Properties predicted by machine learning for materials that may not exist (not first-principles results)

- amorphous P14Te73Se13: ML-r²SCAN+rVV10 (remark: a learned potential made the glass) formation energy relative to the pure elements 0.1 eV per atom
- amorphous 65.3Al2O3·24.8ZrO2·9.9ZnO: ML-r²SCAN+rVV10 (remark: a learned potential made the glass) formation energy relative to the pure elements -3.2 eV per atom
- amorphous Hf66Zr21In13 oxide: ML-r²SCAN+rVV10 (remark: a learned potential made the glass) formation energy relative to the pure elements -3.5 eV per atom
- amorphous 51ZnO·40SiO2·9WO3: ML-r²SCAN+rVV10 (remark: a learned potential made the glass) formation energy relative to the pure elements -2.3 eV per atom
- amorphous TiO0.8N0.8: ML-r²SCAN+rVV10 (remark: a learned potential made the glass) formation energy relative to the pure elements -2.3 eV per atom
- amorphous 64ZrO2·29HfO2·7GeO2: ML-r²SCAN+rVV10 (remark: a learned potential made the glass) formation energy relative to the pure elements -3.6 eV per atom
- amorphous Ni71Ta24Fe5: ML-DFT-r2SCAN (remark: a learned potential made the glass) formation energy relative to the pure elements -0.1 eV per atom
- amorphous Fe46Ta35B19: ML-DFT-r2SCAN (remark: a learned potential made the glass) formation energy relative to the pure elements 0.0 eV per atom
- amorphous 59ZnO·34GeO2·7SnO2: ML-r²SCAN+rVV10 (remark: a learned potential made the glass) formation energy relative to the pure elements -1.7 eV per atom
- amorphous Al65Sr29Si6 oxide: ML-r²SCAN+rVV10 (remark: a learned potential made the glass) formation energy relative to the pure elements -3.3 eV per atom
- amorphous 50.4Al2O3·47.3TiO2·2.3La2O3: ML-r²SCAN+rVV10 (remark: a learned potential made the glass) formation energy relative to the pure elements -3.3 eV per atom
- amorphous Zr55Ni23Ti22: ML-DFT-r2SCAN (remark: a learned potential made the glass) formation energy relative to the pure elements -0.1 eV per atom